- BCO4 in P-1, 300 K: ML-DFT-r2SCAN phonon thermal diffusivity 3.06 mm²/s
- dicalcium stannate in Pbam, 300 K: ML-DFT-r2SCAN phonon thermal diffusivity 4.7 mm²/s